Neural-network predictions for materials that may not exist (not first-principles results)

| Crystal | Space group | Functional | Remark | Result |
|---|---|---|---|---|
| TiPt₈–AlGaAs₂(110) interface | - | ML-r2SCAN with HSE06 band edges | this method failed a lab check | n-type Schottky barrier height 0.89 eV |
| 1L WSSe (S side down) supported on Cu(100) | - | ML-r2SCAN+rVV10 with HSE06 band edges | this method failed a lab check | n-type Schottky barrier height 0.50 eV |
| NdTmSe3 | P21/m | ML-r2SCAN | - | heat of formation -2.20 eV/atom |
| Cu(001) on CeO2(110) (fluorite structure) | - | ML-r2SCAN+rVV10 with HSE06 band edges | - | n-type Schottky barrier height 0.91 eV |
| CsPO₃ (110) surface | I4̄ | ML-r2SCAN | - | IP 6.00 eV |
| MgSi₆₄ | R3̄m | ML-r2SCAN | - | effective mass of holes 0.39 m0 |
| amorphous Ge18Sb4Se78 | - | an ML model of a learned potential | - | density 4.11 g/cc |
| Si₁₋ₓGeₓ (x = 0.9375)/AlAs heterojunction (substrate: Ge(110)) | - | ML-HSE06 + SOC | this method failed a lab check | valence-band offset (Si₀.₀₆₂₅Ge₀.₉₃₇₅ minus AlAs) 1.24 eV |